formula  symmetry  theory  shear modulus [GPa]
AgTmCsS3  P-1  ML-r2SCAN  15.6